Rough figures, taken from calculations and perturbed at random

o-HfO2 (Pca21), Zr_Hf substitutional defect with Mg substituting for Hf as its nearest neighbour | approximate HSE06 | 0/-2 thermodynamic level (from VBM): 1.33 eV